According to ML-HSE06 with spin–orbit coupling, the interface of Cd0.8125Mg0.1875S0.125Te0.875 with Hg0.5Mg0.5S0.125Se0.125Te0.75 grown on Zn0.0625Mg0.9375Te(001) (remark: this method failed a lab check) has a conduction-band edge of Hg0.5Mg0.5S0.125Se0.125Te0.75 above that of Cd0.8125Mg0.1875S0.125Te0.875 of -0.37 eV.

According to ML-DFT (r2SCAN), a (10-14)-oriented rhombohedral tin manganese hafnium oxide Sn3Mn2HfO9 surface in R3m has a r2SCAN-calculated oxygen adsorption energy ΔE_O of 1.19 eV.

At the ML-r2SCAN+rVV10 level, a cubic LuPd(110)/orthorhombic YGe3(001) stack (remark: this method failed a lab check) shows an interfacial work of separation of 2.20 J/m2.

At the ML-DFT (r2SCAN) level, the dilute limit of Y doping in hexagonal Ru in P63/mmc shows a solution energy relative to the elemental solute of 1.63 eV.

At the ML-r2SCAN+rVV10 level, amorphous Ta76Ge24 oxide (remark: a learned potential made the glass) shows a Young's modulus E of 85 GPa.

At the ML-HSE06+D3 level, trigonal Ag2SiF6 in P-3m1 shows an electronic contribution to the dielectric constant of 2.37.

According to ML-r2SCAN+rVV10, Pnma NiGe(101) on R-3c GaF3(01-12) (remark: this method failed a lab check) has an interfacial work of separation of 0.56 J/m2.

At the ML-r2SCAN with HSE06 band edges level, the ZnS(001)–Zr2Ga interface (remark: this method failed a lab check) shows an n-type Schottky barrier of 1.01 eV.

At the ML-r2SCAN+rVV10 with HSE06 band edges level, Al(111) on a rutile-type GeO2(110) substrate shows an n-type Schottky barrier of 0.43 eV.

According to ML-DFT (r2SCAN), a neutral Sn vacancy in TiIn4Sn3S14 in Fd-3m (Sn-rich) has an energy of formation of 3.72 eV.

At the ML-r2SCAN+D3 level, Se-Ge glass (34 at.% Ge, balance Se) (remark: a learned potential made the glass) shows an energy of formation per atom of -0.17 eV/atom.

According to ML-r2SCAN+D3, Te-Ge-As glass (14 at.% Ge and 10 at.% As, balance Te) (remark: a learned potential made the glass) has an energy of formation per atom of 0.09 eV/atom.

At the ML-r2SCAN with HSE06's shift level, amorphous N68Nb32 oxide (remark: a learned potential made the glass; this method failed a lab check) shows an estimated Eg (Tauc) of 3.96 eV.

According to ML-DFT (r2SCAN), triclinic lithium vanadium oxide Li5VO4 in P-1 has an average linear thermal expansivity at T = 300 K of 19.6 10⁻⁶/K.

At the ML-r2SCAN with HSE06 band edges level, the N-terminated diamond(110)–Nb4N5 interface (remark: this method failed a lab check) shows an n-type Schottky barrier of 2.38 eV.

At the ML-r2SCAN with HSE06 band edges level, the GaAs(001)–HfSn interface (remark: this method failed a lab check) shows an n-type Schottky barrier of 0.52 eV.